Output of a DFT surrogate for known or invented materials (not calculations)

crystal; space group; case; functional; remark; result
Ru₃Rh/HfO₂ interface; -; -; ML-DFT-r2SCAN; a learned potential made the glass; ideal work of separation with unrelaxed surfaces 1.93 J/m²
crystalline WMo/Al₂O₃ interface; -; -; ML-DFT-r2SCAN; a learned potential made the glass; ideal work of separation with unrelaxed surfaces 2.18 J/m²
Na₂LiBiO₄; P2/c; (010) slab, from the bulk band edges; ML-r2SCAN+rVV10; -; E_vac − E_VBM 5.93 eV
Sc₃AuC₂; P6₃/mmc; -; ML-DFT-r2SCAN; -; average lattice thermal conductivity κ_L at 300 K without isotope scattering (Boltzmann transport equation, r2SCAN) 5.3 W/(m·K)
amorphous SiO2/HfO2 with an oxide layer of Tm; -; -; ML-DFT-r2SCAN; "a learned potential made the glass; this method failed a lab check; the HfO2 is largely crystalline"; ΔV_th -0.244 V
Rh(111) in contact with SnO₂(110); -; -; ML-r2SCAN+rVV10; this method failed a lab check; work of separation (WoS) 1.83 J/m²
Fm-3m Pt(111) on I4/mmm Ba2ZnN2(101); -; -; ML-r2SCAN+rVV10 with HSE06 band edges; this method failed a lab check; n-type barrier height 0.78 eV
Ba₂Sn₃S₈; C2/m; -; ML-r2SCAN and r2SCAN+rVV10; -; ion-clamped dielectric constant 5.69
monolayer PbI2 on Ag(100); -; -; ML-r2SCAN+rVV10; -; work of separation without relaxation 0.40 J/m²
ZrAg; P-3m1; (0001) slab; ML-RPBE; -; OH adsorption energy (RPBE) 0.09 eV
Gd₆Sc₃TlO₁₄; R3m; (11-20) slab, from the bulk band edges; ML-DFT-HSE06; -; E_vac − E_VBM 4.59 eV
ZrTe₂/1L-Bi₂Te₃ contact; -; -; ML-r2SCAN+rVV10 with HSE06 band edges; this method failed a lab check; n-type barrier height -0.07 eV
PbSnTe₂; P4/mmm; lithium in an interstitial position; an ML model of the study of a defect (r2SCAN+rVV10, against HSE06's band edges); further charges may be stable; ΔE_f of the defect at midgap under optimal growth conditions for its formation 0.88 eV
Mg₂NaNb₂O₈; C2/c; -; ML-DFT-r2SCAN; -; bulk modulus B 104 GPa
Si₀.₅₁Y₀.₃₉Al₀.₁O₁.₇₅ glass; -; -; ML-r2SCAN+rVV10; a learned potential made the glass; volumetric mass density 3.63 g/cc
Sb/ZrO₂ interface; -; -; ML-DFT-r2SCAN; a learned potential made the glass; ideal work of separation with unrelaxed surfaces 0.25 J/m²